Output of a DFT surrogate for materials that may not exist (not first-principles results)

Fe<sub>2</sub>HfAl (Fm-3m, cubic)
functional: ML-r²SCAN, quasi-harmonic to first order
r²SCAN orientation-averaged coefficient of linear thermal expansion at 300 K: 10.9 ppm/K

Fe(110)/W<sub>2</sub>B(101) interface
functional: ML-r²SCAN+rVV10
remark: this method failed a lab check
interface separation energy: 5.02 J/m²

YbEr<sub>4</sub>RhSe<sub>4</sub>S<sub>4</sub> (P-6, hexagonal)
functional: ML-DFT (r2SCAN)
elastic shear modulus: 35.5 GPa

AsAl<sub>8</sub>Mo<sub>7</sub>O<sub>32</sub> (C2, monoclinic)
functional: ML-r²SCAN+U
estimated bandgap: 0.77 eV